KMnP (space group #33)
functional: ML-r²SCAN+rVV10
CBM effective mass: 1.6 m₀